- IrO$_2$(110)/monolayer MoSi$_2$N$_4$ junction: ML-r2SCAN+rVV10 energy per unit area to separate the interface into unrelaxed slabs 0.51 J/m²
- Lu$_3$Rh$_2$Cd (P4/mmm), (110) face: ML-GGA-PBEsol surface energy 1.38 J/m²
- Mn$_2$HgGeTe$_2$S$_2$ (C2), vacancy on the Mn sublattice, in the growth limit that most favours this defect: ML-r2SCAN+rVV10 with HSE06 band edges (remark: further charges may be stable) formation energy for E$_F$ in the middle of the band gap 0.64 eV
- Ga$_{0.0625}$Al$_{0.9375}$Sb/In$_{0.625}$Ga$_{0.375}$As$_{0.4375}$Sb$_{0.5625}$ heterojunction, coherently strained to (001)-oriented InAs: ML-HSE06 + SOC (remark: this method failed a lab check) band offset VBM(first layer) − VBM(second layer) -0.23 eV
- Ga2SbSe4 (P4/nnc), Tb on Ga's site: ML-HSE06 hybrid DFT (remark: further charges may be stable; 4f levels left out) E(1+/0) - E$_{VBM}$ 0.34 eV
- Ba3Sc2TeO9 (P63mc): ML-HSE06 hybrid DFT electronic dielectric constant 3.79
- cubic FeNi$_3$(110)/monoclinic Y$_2$SiO$_5$(10-1): ML-r2SCAN+rVV10 with HSE06 band edges (remark: this method failed a lab check) Φ$_{Bn}$ 2.27 eV
- amorphous SiO$_2$–HfO$_2$ dielectric stack incorporating a layer of Ti–W–O with cation fractions of 50% Ti and 50% W: ML-r2SCAN meta-GGA (remark: a learned potential made the glass; this method failed a lab check; the HfO2 is largely crystalline) ΔV$_{th}$ -0.181 V
- Ba$_3$Cu$_6$SiSn$_3$Se$_3$S$_{11}$ (P-1): ML-r2SCAN meta-GGA K$_0$ 45.6 GPa
- film of rhombohedral Ni$_3$Se$_2$(01-12) on monoclinic ZrO$_2$(11-1): ML-r2SCAN+rVV10 (remark: this method failed a lab check) work of separation (WoS) 0.70 J/m²
- Fr$_2$Ag$_2$ZrSe$_4$ (P4$_2$/mcm): ML-r2SCAN+rVV10 formation energy -1.15 eV/atom
- AlPaGe2O8 (P21/c): ML-r2SCAN meta-GGA effective mass of electrons 24.0 m_0
- Sr$_3$Al$_2$P$_4$ (C2/c), interstitial C: an ML model of the study of a defect (r2SCAN+rVV10, against HSE06's band edges) (remark: further charges may be stable) E$_{form}$ (mid-gap Fermi level, growth conditions favoring the defect) 3.02 eV
- ScPt$_3$ on a Si(110) substrate, with interfacial Ga: ML-r2SCAN with HSE06 band edges (remark: this method failed a lab check) Φ$_{Bn}$ 0.65 eV
- CsRb$_2$As (Fm-3m), vacancy on the As sublattice: ML-r2SCAN+rVV10 with HSE06 band edges (remark: further charges may be stable) E(1+/0) - E$_{VBM}$ 1.38 eV
- melt-quenched amorphous Sb$_{0.43}$Te$_{0.3}$As$_{0.27}$: ML-r2SCAN+rVV10 (remark: a learned potential made the glass) E$_{form}$ 0.08 eV/atom
- amorphous Mg35Si30Al28Ta7 oxide: ML-r2SCAN meta-GGA (remark: a learned potential made the glass) E$_{form}$ -2.98 eV/atom
- GeSiSe$_3$ (C2/m), interstitial H, in the growth limit that most favours this defect: ML-r2SCAN+rVV10 with HSE06 band edges (remark: further charges may be stable) formation energy for E$_F$ in the middle of the band gap 1.26 eV
- NiHf$_2$O$_6$ (P321), (10-11) face: ML-r2SCAN meta-GGA surface energy 1.53 J/m²
- Ta$_3$TeI$_6$Cl (P3m1): ML-HSE06+D3 estimated energy gap 1.30 eV
- Ti2GeH (I4/mcm), (211) surface: ML-r2SCAN meta-GGA WF 4.04 eV
- Sr$_4$Nb$_2$O$_9$ (P6$_3$/m), (10-10) face, from the bulk band edges: ML-HSE06 hybrid DFT ionization potential 5.26 eV
- LaFeWO$_6$ (Pc): ML-HSE06 hybrid DFT electronic dielectric constant 5.11
- VPt$_2$ on a GaAs(001) substrate: ML-r2SCAN meta-GGA interfacial energy σ 0.90 J/m²
- LiTlF$_4$ (I4$_1$/a): an ML model of an optimally tuned hybrid with spin-orbit coupling estimated energy gap 6.66 eV
- ordered Y$_2$Te$_{2.5}$Se$_{0.5}$ (Cm), (31-1) face: ML-r2SCAN+rVV10 surface energy 0.53 J/m²
- CuZn(110) on Sb2O3(100) (valentinite structure): ML-r2SCAN+rVV10 (remark: this method failed a lab check) interfacial cleavage energy 0.36 J/m²
- CsRhS2 (R-3m), (01-12) surface: ML-r2SCAN+rVV10 ionization potential 3.37 eV
- scandium zirconate (P1), neutral vacancy on the O sublattice, O-rich growth conditions: ML-r2SCAN+U E$_f$ 6.40 eV
- Y9TiV2N6 (F-43m): ML-r2SCAN meta-GGA plasma frequency ω$_p$ 1.44 eV
- film of CsCl-type NdZn(110) on tetragonal PbTiO$_3$(210): ML-r2SCAN+rVV10 (remark: this method failed a lab check) work of separation (WoS) 2.36 J/m²
- CaLa$_3$Ga$_2$Pd$_{14}$Pt$_2$ (Pmc2$_1$): ML-r2SCAN meta-GGA shear modulus μ 41.7 GPa